formula	symmetry	case	theory	remark	result
Nb<sub>14</sub>Co<sub>2</sub>SbPt<sub>6</sub>W(100) slab	P2<sub>1</sub>/c	-	ML-r2SCAN	-	work function 4.40 eV
a-Si<sub>0.66</sub>Ta<sub>0.28</sub>P<sub>0.06</sub>O<sub>2.17</sub>	-	-	ML-r2SCAN+rVV10	a learned potential made the glass	Young's modulus 67 GPa
tetragonal PbTiO<sub>3</sub> (100)/trigonal SrMg<sub>2</sub>As<sub>2</sub> (10-11) interface	-	-	ML-r2SCAN+rVV10	this method failed a lab check	work of separation 1.29 J/m²
Mg<sub>2</sub>S<sub>2</sub>O<sub>7</sub>(010) slab	P2<sub>1</sub>/c	from the bulk band edges	ML-HSE06	-	ionization potential 8.32 eV
Co<sub>3</sub>Cu<sub>4</sub>Ag<sub>2</sub>Sn<sub>3</sub>W	C2/m	-	ML-r2SCAN	-	predicted band gap 0.00 eV
Tl<sub>3</sub>HgICl<sub>4</sub>(10-1) slab	C2/m	-	ML-r2SCAN+rVV10	-	surface energy 0.22 J/m²
Ra<sub>4</sub>In<sub>2</sub>Se<sub>3</sub>O<sub>7</sub>	Cm	H in an interstitial position	ML-r2SCAN with HSE06 band edges	further charges may be stable	transition level above valence band (0/-1) 1.82 eV
AuZn/InGaAs<sub>2</sub> (110)	-	-	ML-r2SCAN	-	interface energy 0.60 J/m²
Mg<sub>0.375</sub>Zn<sub>0.625</sub>S/Ga<sub>0.25</sub>Al<sub>0.75</sub>As interface, coherently strained to (001)-oriented GaAs	-	-	ML-HSE06 + spin-orbit coupling	this method failed a lab check	hole barrier from the first layer into the second -1.53 eV
Li<sub>6</sub>Zr<sub>3</sub>AlAg<sub>2</sub>	P-4	-	ML-PBEsol	-	resistivity at 300 K 66 μΩ cm
Co<sub>69</sub>Si<sub>16</sub>Sr<sub>15</sub> metallic glass	-	-	ML-r2SCAN	a learned potential made the glass	formation energy -0.01 eV/atom
ZrSc27Ga18Pd8Pt4	P-6m2	(11-20) surface	ML-r2SCAN	-	surface energy 1.54 J/m²